Rough figures, taken from calculations and perturbed at random

HfO2 (Pca21), N atom occupying an O site paired with Sr in place of one Hf atom | approximate HSE06 | pair binding energy at total charge +2: 1.8 eV
MgO (Fm-3m), F_O-V_Mg pair | approximate HSE06 | binding energy (positive if they attract) (Fermi level at the valence band's top): 0.37 eV
α-Al2O3, Cl on O's site next to a vacancy of Al | approximate HSE06 (remark: Cl_O–v_Al can rearrange into a lower defect; v_Al can rearrange into a lower defect) | binding energy (positive if they attract) (Cl_O(+1) + v_Al(0) → Cl_O–v_Al(+1)): 2.84 eV
wurtzite GaN, nearest-neighbour pair of substitutional Sn on the Ga site and Mn occupying one Ga site | approximate HSE06 | association energy for Mn_Ga(+1) + Sn_Ga(+1) → Mn_Ga–Sn_Ga(+2): -0.3 eV